A fitted model's guesses for possibly hypothetical materials (not first-principles results)

With ML-DFT-r2SCAN, we obtain for PbPd2Ac [Pmma, no. 51] a modulus of elasticity in shear of 20.8 GPa.